1. Pt$_{3}$Sn(111) in contact with Al-ended V$_{2}$AlC(0001) (211 MAX structure): ML-r²SCAN+rVV10 (remark: this method failed a lab check) interfacial work of adhesion (bounded above by 2γ of the metal) 3.44 J/m²